ML-r²SCAN predicts that Ru6Sn2P [P-62m] has an elastic constant (C13) of 179 GPa.
ML-r²SCAN+rVV10 gives AuSnSe3 [No. 189] an elastic constant (C13) of 16 GPa.
ML-r²SCAN predicts that La2AgZr3In4 [P-4m2] has an elastic constant (C13) of 60 GPa.
ML-r²SCAN gives W31N48 [No. 162] an elastic constant (C13) of 177 GPa.